Surrogate-model predictions

According to ML-estimated HSE06, a nearest-neighbor pair of interstitial Co and W replacing a Hf atom in ferroelectric orthorhombic HfO2 has a binding energy associated with W_Hf(+2) + Co_i(+1) → W_Hf–Co_i(+3) of 0.1 eV.
According to estimated HSE06, the Co_Si-Ti_Si complex in 4H-SiC has a binding energy associated with Co_Si(0) + Ti_Si(0) → Co_Si–Ti_Si(0) of 0.22 eV.
According to ML-HSE06, Sb substituting for B immediately neighbouring the Sn-on-B substitution in cubic BN has a Fermi-level-dependent binding energy at the valence band's top of -1.82 eV.
According to ML-HSE06, Fe at a site normally held by Ga directly beside substitutional Si on the Ga site in β-Ga2O3 has a neutral-state association energy of 0.86 eV.
At the ML-predicted HSE06 hybrid DFT level, Sc on Al's site next to interstitial vanadium (V, which isn't a vacancy) in theta-Al2O3 (C2/m) shows a binding energy (positive if they attract) (Sc_Al(0) + vanadium_i(0) → Sc_Al–vanadium_i(0)) of 0.51 eV.